Properties predicted by machine learning for known or invented materials (not simulated directly).

Calculations on Pcca BiGaO3(001) on P63/mmc MoTe2(0001), fit 2 with ML-r²SCAN+rVV10 (remark: this method failed a lab check) yield a work of separation of 0.31 J/m².
With ML-r²SCAN+rVV10, we obtain for P2<sub>1</sub>2<sub>1</sub>2<sub>1</sub> ZnO<sub>2</sub>H<sub>2</sub>(001) covered by P-3m1 MgO<sub>2</sub>H<sub>2</sub>(0001) (remark: this method failed a lab check) a work of separation of 0.70 J/m².
Calculations on F-43m NiMnSb(110) covered by P4<sub>2</sub>/mnm MgF<sub>2</sub>(100) with ML-r²SCAN+rVV10 (remark: this method failed a lab check) yield a work of separation of 0.54 J/m².
Calculations on P6<sub>3</sub>/mmc MoSe<sub>2</sub>(0001) covered by Pnma GeSe(001), fit 2 with ML-r²SCAN+rVV10 (remark: this method failed a lab check) yield a work of separation of 0.28 J/m².